Machine-learning estimates (not calculations).

| Compound | Space group | Case | Theory | Remark | Result |
|---|---|---|---|---|---|
| amorphous SiAlON (30.8 at.% Si, 6.8 at.% Al, 43.7 at.% O and 18.7 at.% N) | - | - | ML-r²SCAN | a learned potential made the glass | formation energy -2.29 eV atom⁻¹ |
| I4/mmm In(110) on P42/mnm SnO2(100), fit 3 | - | - | ML-r2SCAN+rVV10 | this method failed a lab check | interfacial work of separation 1.02 J/m2 |
| Ba3HfSe5 | P-1 | - | ML-r²SCAN | - | modulus of elasticity in shear 20.1 GPa |
| KMoO₂(PO₄) | No. 62 | at 300 K | ML-r²SCAN | - | lattice thermal conductivity without isotope scattering 1.25 W/(m K) |
| Nb₃W on a-Al₂O₃ | - | - | ML-r²SCAN | a learned potential made the glass; this method failed a lab check | effective work function 3.88 eV |
| CsB₃S₅ | No. 14 | - | ML-r²SCAN | - | formation enthalpy -0.77 eV atom⁻¹ |
| Nb₄Ti₃O₂ | No. 164 | - | ML-r²SCAN | - | formation enthalpy -1.17 eV atom⁻¹ |
| SnTaS₂ | No. 194 | one tin and one tantalum atom with their lattice sites swapped, charge: 0 | ML-r²SCAN | - | total energy change on exchanging the positions of two nearby atoms 5.97 eV |